Machine-learning estimates, not calculations

crystal  system  theory  remark  result
polar orthorhombic hafnium dioxide  Hf-vacancy-assisted migration of Hf-site Fe, -4 charge state  estimated r2SCAN  -  migration barrier 2.46 eV
θ-aluminium oxide  F at an interstitial site paired with Cl at an interstitial site  surrogate HSE06  shallow levels aren't counted  double acceptor level (-/2-) below E_c 2.11 eV